Surrogate-model predictions

film of Ni3Si(100) [Pm-3m] on GeO2(10-11) [P3121] / surrogate r2SCAN+rVV10 (remark: this method failed a lab check: work of separation) / work of separation per unit area 2.6 J/m2